Formula; Symmetry; Theory; Hole effective mass [m_0]
CaGaAsO; P63mc; ML-r²SCAN; 0.47
monoclinic C17H15BrSeSi; P2_1; ML-r²SCAN+rVV10; 7.7
tetragonal O6ScTaZr; P4_2nm; ML-r²SCAN; 2.03
monoclinic BaCl4Ge; C2/m; ML-r²SCAN+rVV10; 2.25